Surrogate-model predictions

formula; theory; remark; result
film of RuB2(001) on P(010); ML-r²SCAN+rVV10; this method failed a lab check: work of separation; work of interfacial separation 2.9 J/m²
film of RbNdO2(0001) on cubic ZnS(111)A; ML-r²SCAN+rVV10; -; work of interfacial separation 0.5 J/m²
Pnma Ru2Si(100) on P6/mmm YbSi2(10-11); ML-r²SCAN+rVV10; -; work of interfacial separation 4 J/m²
TiN(001) (rock salt structure)/Al(111) interface; ML-r²SCAN+rVV10; this method has passed no lab check, and failed one on pairs that react; work of separation (WoS) 1.3 J/m²
VN(110) (rock salt structure)/Au(111) interface; ML-r²SCAN+rVV10; this method has passed no lab check, and failed one on pairs that react; work of separation (WoS) 2.1 J/m²
film of ZrTe(10-10) on Ir4Si5(001); ML-r²SCAN+rVV10; -; work of interfacial separation 1.1 J/m²
film of GdVO4(100) on GaSe(0001) (P63/mmc); ML-r²SCAN+rVV10; -; work of interfacial separation 0.3 J/m²
Fd-3m PrMg2(110) on F-43m BAs(110); ML-r²SCAN+rVV10; this method failed a lab check: work of separation; work of interfacial separation 2.5 J/m²
film of Zr(0001) on Hf(10-11); ML-r²SCAN+rVV10; -; work of interfacial separation 3.8 J/m²
film of BaAg5(10-10) on NbAs(101); ML-r²SCAN+rVV10; -; work of interfacial separation 2 J/m²
film of Co2FeAl(111) on Y3Ge4(001); ML-r²SCAN+rVV10; -; work of interfacial separation 3.3 J/m²
Ta2C(0001) (anti-CdI2 structure)/Rh(001) interface; ML-r²SCAN+rVV10; this method has passed no lab check, and failed one on pairs that react; work of separation (WoS) 6.8 J/m²
NbSi2(0001) (C40 structure)/Mo(110) interface; ML-r²SCAN+rVV10; this method has passed no lab check, and failed one on pairs that react; work of separation (WoS) 4.7 J/m²
P4/mmm CoPt(100) on P63/mmc La(0001); ML-r²SCAN+rVV10; -; work of interfacial separation 4.2 J/m²
film of NbAu2(11-20) on Au(110); ML-r²SCAN+rVV10; -; work of interfacial separation 2.8 J/m²
I4/mmm WSi2(110) on Pm-3m HfRu(100); ML-r²SCAN+rVV10; -; work of interfacial separation 4.8 J/m²